| formula | symmetry | theory | remark | highest optical phonon frequency at Γ [cm⁻¹] |
|---|---|---|---|---|
| Fr2CaH4 | I4/mmm | ML-r2SCAN | without LO-TO splitting | 1039 |
| beta-AsPd2 | - | ML-r2SCAN | without LO-TO splitting | 227 |
| X1-O5SiSm2 | - | ML-r2SCAN | without LO-TO splitting | 1019 |
| B2Ca2O6Sr | P1, No. 1 | ML-r2SCAN | without LO-TO splitting | 1297 |
| B5F3O7Sr | Cmc2_1, No. 36 | ML-r2SCAN | without LO-TO splitting | 1457 |
| CoHPO4·H2O | R-3, No. 148 | ML-r2SCAN+U | without LO-TO splitting | 3461 |
| Ba7Be7Zn16Pt2S32 | C2/c | ML-r2SCAN | without LO-TO splitting | 595 |
| BCaO3 | R-3 | ML-PBEsol+U | without LO-TO splitting | 1362 |
| AlClF4 | Fm-3m | ML-r2SCAN | without LO-TO splitting | 707 |
| F7GeLiPd | Pnna, No. 52 | ML-r2SCAN | without LO-TO splitting | 680 |
| Sr3Si2O7 | I4/mmm | ML-r2SCAN | without LO-TO splitting | 748 |
| Ac2BrH2P | P-3m1, No. 164 | ML-r2SCAN+rVV10 | without LO-TO splitting | 933 |
| Tl3Si2AsO7 | P63 | ML-r2SCAN | without LO-TO splitting | 1074 |
| AlN2Y | P3_121, No. 152 | ML-r2SCAN | without LO-TO splitting | 855 |
| Ag4Hf3S8 | P4_332, No. 212 | ML-r2SCAN+rVV10 | without LO-TO splitting | 364 |
| As2Rb2Si | Ibam, No. 72 | ML-B3LYP | without LO-TO splitting | 424 |
| CuLi3Mn4P4 | P-42m, No. 111 | ML-r2SCANh | without LO-TO splitting | 399 |
| AuSeSnTe2Y | Cmcm, No. 63 | ML-r2SCAN+rVV10 | without LO-TO splitting | 178 |
| Rb3Pr8As4At2IO18 | P6/mmm | ML-r2SCAN+rVV10 | without LO-TO splitting | 806 |
| Cu3Sn | Pmmn | ML-r2SCAN | without LO-TO splitting | 217 |
| O8SnZr3 | P2, No. 3 | ML-r2SCAN | without LO-TO splitting | 750 |
| Ba7CaIr2O15Sb2 | R32, No. 155 | ML-r2SCAN | without LO-TO splitting | 656 |
| Be2GeP4Pb | I-4, No. 82 | ML-r2SCAN | without LO-TO splitting | 572 |
| Fe64Zr | P422, No. 89 | ML-r2SCAN | without LO-TO splitting | 328 |
| O6TiV2 | P4_2/mnm, No. 136 | ML-r2SCAN | without LO-TO splitting | 803 |
| BaO9P2V2 | Pnma, No. 62 | ML-r2SCAN+U | without LO-TO splitting | 1187 |
| Na2LiF3 | Immm | ML-r2SCAN | without LO-TO splitting | 405 |
| O18Pt7Ra2 | P-1, No. 2 | ML-r2SCAN | without LO-TO splitting | 718 |
| Br6ErMgRb | P312, No. 149 | ML-r2SCAN | without LO-TO splitting | 241 |
| NiS6Te2 | C2/m, No. 12 | ML-r2SCAN+rVV10 | without LO-TO splitting | 452 |
| Na2CaSrI3Br3 | R3 | ML-r2SCAN+rVV10 | without LO-TO splitting | 196 |
| GdInN2O8 | R-3m | ML-r2SCANh | without LO-TO splitting | 1362 |